- Mg6Ir17 [P-6m2], neutral Ir vacancy, Ir-rich: ML-r2SCAN meta-GGA defect formation enthalpy ΔHf 0.5 eV
- rhombohedral Ti9O2N8 [No. 166], neutral V_{O}, oxygen chemical potential at its upper limit: ML-r2SCAN meta-GGA defect formation enthalpy ΔHf 4.6 eV